# Output of a DFT surrogate for materials that may not exist (not calculations)

Rh3V2MgSb3 (Cc)
functional: ML-r2SCAN
static dielectric constant κ: 32.6

a-Nb0.36Te0.3Ta0.23Ti0.11O2.295
functional: ML-r²SCAN+rVV10
remark: a learned potential made the glass
modulus of elasticity: 70 GPa